Estimates, from a fitted model

For each compound: ML-estimated high-frequency dielectric constant; ML-estimated bulk modulus K [gigapascals]; ML-estimated thermal conductivity [W/(cm K)]
Dy₄SeO₇: 3.96, 140, 0.019
Ge₀.₈₁Sn₀.₁₉O₂: 3.85, 230, 0.23
Co3Sb3Pt6C4S21: 7.7, 26, 0.021
Ni0.4Mg0.6Cr2O4: 4.33, 200, 0.075
KHgSbTe3: 10.6, 19, 0.0042
EuSeO4 (space group Pnma): 3.38, 72, 0.031
PbZr₀.₂₅Ti₀.₇₅O₃: 5.8, 78, 0.016
Ba₂Ca₂Yb₁₂Si₃O₂₈: 3.48, 140, 0.024